{"compound": "Fe4O3(NbO4)2", "space_group": "P-1, No. 2", "method": "ML-r²SCAN+U and HSE06", "birefringence": 0.119}
{"compound": "Sr2ZnAl6O12", "space_group": "R-3", "method": "ML-r²SCAN+U and HSE06", "birefringence": 0.013}